{"compound": "Ca2RuVO6", "space_group": "P21/c", "method": "ML-DFT (r2SCAN)", "remark": "without LO-TO splitting", "highest zone-center phonon frequency [cm⁻¹]": 726}
{"compound": "SbAs7S8O4", "space_group": "P-1, triclinic", "system": "at 300 K", "method": "ML-DFT (r2SCAN)", "isotopically pure lattice thermal conductivity [W/(m K)]": 0.9}